Rough figures, taken from calculations and perturbed at random

Compound, Space group, Case, Method, Remark, Result
gallium nitride, -, "germanium interstitial migration, q=+2", approximate r2SCAN, -, migration barrier (within the (0 0 1) plane) 0.76 eV
cadmium telluride, -, "vacancy-mediated aluminum diffusion on the cadmium sublattice, q=-1", approximate r2SCAN, -, migration barrier (in all three dimensions) 1.9 eV
boron nitride, P63/mmc, "chlorine interstitial migration, hexagonal, q=-1", approximate r2SCAN, -, migration barrier (within the (0 0 1) plane) 0.26 eV
diamond (carbon), -, silicon–nitrogen defect pair (SiC–NC), approximate HSE06, -, binding energy (positive if they attract) (N_C(-1) + Si_C(0) → N_C–Si_C(-1)) 1.53 eV
silicon, -, iron–indium defect pair (Fe_i–In_Si), approximate HSE06, -, binding energy (positive if they attract) (Fermi level at the conduction band's bottom) 0.32 eV
zinc oxide, -, silicon–aluminum defect pair (SiZn–AlZn), approximate HSE06, -, binding energy (positive if they attract) (Fermi level at the conduction band's bottom) -1.16 eV
2H-tungsten diselenide, P63/mmc, chlorine–chlorine defect pair (ClSe–ClSe), approximate HSE06, Cl_Se–Cl_Se(+2) has its parts in two layers, binding energy (positive if they attract) (Cl_Se(+1) + Cl_Se(+1) → Cl_Se–Cl_Se(+2)) 0.23 eV
cubic Y2O3, Ia-3, N on O's site next to Si on Y's site, approximate HSE06, N_O–Si_Y(+5) has rearranged away from the named sites; N_O–Si_Y(+5) may not be converged, binding energy (positive if they attract) (N_O(+4) + Si_Y(+1) → N_O–Si_Y(+5)) 0.82 eV
yttrium fluoride, Pnma, "silver interstitial migration, orthorhombic, q=0, unpaired electrons: 1", approximate r2SCAN, -, migration barrier (along [0 1 0]) 0.94 eV
alpha-quartz silica, -, fluorine–phosphorus defect pair (F_i–P_Si), approximate HSE06, the host may rearrange around P_Si–F_i(-2); F_i can rearrange into a lower defect, binding energy (positive if they attract) (P_Si(-1) + F_i(-1) → P_Si–F_i(-2)) 0.3 eV
monoclinic zirconia, P21/c, vacancy–tantalum defect pair (VO–TaZr), approximate HSE06, -, transition level above valence band (+1/0) 4.56 eV
gallium phosphide, -, vacancy–magnesium defect pair (VP–MgGa), approximate HSE06, -, transition level above valence band (-2/-3) 2.16 eV
ordered Hf0.5Zr0.5O2, Pc, "yttrium–strontium defect pair (YZr–SrHf), modeled as an ordered alloy", approximate HSE06, -, transition level above valence band (-1/-3) 1.21 eV
rutile GeO2, P42/mnm, vacancy of O next to interstitial H, approximate HSE06, the atom fills the vacancy, transition level below conduction band (+3/+1) 1.39 eV
hafnium oxide, Pca21, yttrium–strontium defect pair (YHf–SrHf), approximate HSE06, the host may rearrange around Sr_Hf–Y_Hf(+1), transition level above valence band (+1/0) 0.8 eV
monoclinic gallium oxide, -, zinc–nitrogen defect pair (ZnGa–NO), approximate HSE06, N_O–Zn_Ga(+6) is lower with its parts further apart; N_O–Zn_Ga(+6) may not be converged; the host may rearrange around N_O–Zn_Ga(+4), transition level below conduction band (+6/+4) 4.09 eV